Estimated by a model fitted to DFT

We ran surrogate DFT (r2SCAN) on Br migration by the interstitial mechanism in Si (space group Fd-3m) (diamond-cubic, charge -1) and found that its migration barrier is 1.17 eV.
We ran ML-hybrid DFT (HSE06) on the Cuᵢ–Se_O center in beta-Ga₂O₃ (space group C2/m) and found that its binding energy (positive if they attract) (Se_O(0) + Cu_i(-1) → Se_O–Cu_i(-1)) is 0.49 eV.
We ran ML-hybrid DFT (HSE06) on Ge on C's site next to a vacancy of C in C (space group Fd-3m) and found that its binding energy (positive if they attract) (Ge_C(0) + v_C(+1) → Ge_C–v_C(+1)) is 5.86 eV.
We ran estimated hybrid DFT (HSE06) on the Fᵢ–Te_O center in bixbyite Y₂O₃ and found that its binding energy (positive if they attract) (Te_O(0) + F_i(-1) → Te_O–F_i(-1)) is 0.6 eV.
We ran estimated DFT (r2SCAN) on Cl migration by the vacancy mechanism in InP (space group F-43m) (zinc-blende, on P's site, paired with a vacancy of P, charge -1) and found that its migration barrier is 2.21 eV.
We ran surrogate hybrid DFT (HSE06) on the Mn_Si–C_N center in beta-Si₃N₄ (remark: shallow levels aren't counted) and found that its transition level above valence band (+1/0) is 0.57 eV.
We ran ML-estimated hybrid DFT (HSE06) on the Hᵢ–Pt_Si center in zinc-blende Si₀.₅Ge₀.₅ (compositionally ordered alloy) (remark: shallow levels aren't counted) and found that its transition level above valence band (+1/0) is 0.25 eV.
When the Naᵢ–Sr_Zn center in ZnTe is calculated with surrogate hybrid DFT (HSE06), the binding energy (positive if they attract) (Sr_Zn(0) + Na_i(+1) → Sr_Zn–Na_i(+1)) is 0.16 eV.